Machine-learning estimates, not calculations

orthorhombic Pb2OClF(010)/cubic MgO(100) interface by ML-estimated r²SCAN+rVV10 -> work of separation W_sep 0.27 J/m^2
tetragonal HfSiO4(100)/orthorhombic KAs(010) interface by ML-estimated r²SCAN+rVV10 -> work of separation W_sep 0.55 J/m^2
cubic TiTc(100)/cubic Ir2P(100) interface by ML-estimated r²SCAN+rVV10 -> work of separation W_sep 5.4 J/m^2
cubic CoCr2O4(100)/cubic SnF3(100) interface by ML-estimated r²SCAN+rVV10 -> work of separation W_sep 1.46 J/m^2